ML-r2SCAN+U gives Cs2F12MgV3 (space group C2/m) a shear modulus G of 29 GPa.
ML-DFT-r2SCAN predicts that CaLa4Mg7Ni2Pd2 (space group Pm) has a shear modulus G of 21 GPa.
ML-DFT-r2SCAN gives BrCl7Ga4H4 (space group P-1) a shear modulus G of 4.2 GPa.
ML-DFT-r2SCAN gives Cu3Ga2PtSc2 (space group Pn-3m) a shear modulus G of 41 GPa.